Task: estimate the ML-r2SCAN result for CaGe4O9 in No. 5 (at 300 K).
Answer: isotopically pure lattice thermal conductivity 4.9 W/(m K)

Q: What does ML-r²SCAN+rVV10 give for Ba3GaN3 in No. 14 (temperature: 300)?
A: The mean lattice thermal conductivity with one isotope of each element at 300 K by the Boltzmann equation in r2SCAN is 1.23 W/(m K).

Q: What does ML-r²SCAN+rVV10 give for InGa5O8 in Cc (temperature: 300)?
A: The mean lattice thermal conductivity with one isotope of each element at 300 K by the Boltzmann equation in r2SCAN is 1.87 W/(m K).

Q: What does ML-r2SCAN give for C6H11NO in No. 15?
A: The mean lattice thermal conductivity with one isotope of each element at 300 K by the Boltzmann equation in r2SCAN is 1.76 W/(m K).

Q: What does ML-r2SCAN give for BiCa2OSbSr2 in No. 107?
A: The mean lattice thermal conductivity with one isotope of each element at 300 K by the Boltzmann equation in r2SCAN is 2.99 W/(m K).

Task: estimate the ML-r²SCAN+rVV10 result for CsKCd2As2 in P-3m1 (at 300 K).
Answer: isotopically pure lattice thermal conductivity 1.72 W/(m K)

Task: estimate the ML-r2SCAN result for GaO6RuSr2 in No. 12 (at 300 K).
Answer: isotopically pure lattice thermal conductivity 4.1 W/(m K)

Task: estimate the ML-r2SCAN result for HfKNaO3 in No. 70 (at 300 K).
Answer: isotopically pure lattice thermal conductivity 3.8 W/(m K)

Q: What does ML-r2SCAN give for Na2LaAg(FeO3)2 in P21/c (temperature: 300)?
A: The mean lattice thermal conductivity with one isotope of each element at 300 K by the Boltzmann equation in r2SCAN is 2.21 W/(m K).

Q: What does ML-r2SCAN give for NaO4SrV in No. 19 (at 300 K)?
A: The isotopically pure lattice thermal conductivity is 1.65 W/(m K).

Q: What does ML-r2SCAN give for As2BeLa2MgO2 in No. 115 (at 300 K)?
A: The isotopically pure lattice thermal conductivity is 7.7 W/(m K).

Task: estimate the ML-r²SCAN+rVV10 result for B2GeRb4Se11 in No. 98.
Answer: mean lattice thermal conductivity with one isotope of each element at 300 K by the Boltzmann equation in r2SCAN 0.40 W/(m K)

Task: estimate the ML-r2SCAN result for CZGeSe (Cu2ZnGeSe4) in No. 121.
Answer: mean lattice thermal conductivity with one isotope of each element at 300 K by the Boltzmann equation in r2SCAN 6.8 W/(m K)

Task: estimate the ML-r²SCAN+rVV10 result for AsIMg2 in No. 55.
Answer: mean lattice thermal conductivity with one isotope of each element at 300 K by the Boltzmann equation in r2SCAN 1.35 W/(m K)

Task: estimate the ML-r²SCAN+rVV10 result for RbPaSe2S in P4/mmm (at 300 K).
Answer: isotopically pure lattice thermal conductivity 2.01 W/(m K)

Task: estimate the ML-r2SCAN result for GdLuO3 in No. 148.
Answer: mean lattice thermal conductivity with one isotope of each element at 300 K by the Boltzmann equation in r2SCAN 9.6 W/(m K)

Task: estimate the ML-r2SCAN result for Ba3O12Sb2Sc2Sr in No. 87 (at 300 K).
Answer: isotopically pure lattice thermal conductivity 3.10 W/(m K)

Q: What does ML-r²SCAN+rVV10 give for Na2LiZn3P3 in P321?
A: The mean lattice thermal conductivity with one isotope of each element at 300 K by the Boltzmann equation in r2SCAN is 2.51 W/(m K).

Task: estimate the ML-r²SCAN+U result for BaO14P4Ru2 in No. 15 (at 300 K).
Answer: isotopically pure lattice thermal conductivity 3.11 W/(m K)

Task: estimate the ML-r2SCAN result for As2ClIO4 in No. 40 (at 300 K).
Answer: isotopically pure lattice thermal conductivity 0.93 W/(m K)

Task: estimate the ML-r2SCAN result for Bi3InO6 in Cmc21 (at 300 K).
Answer: isotopically pure lattice thermal conductivity 1.21 W/(m K)

Task: estimate the ML-r2SCAN result for BSe3Tl3 in No. 11 (at 300 K).
Answer: isotopically pure lattice thermal conductivity 0.35 W/(m K)

Task: estimate the ML-r2SCAN result for Mg3O4Ra in No. 174.
Answer: mean lattice thermal conductivity with one isotope of each element at 300 K by the Boltzmann equation in r2SCAN 5.9 W/(m K)

Task: estimate the ML-r²SCAN+rVV10 result for Be4CdTe5 in No. 119 (temperature: 300).
Answer: mean lattice thermal conductivity with one isotope of each element at 300 K by the Boltzmann equation in r2SCAN 12.3 W/(m K)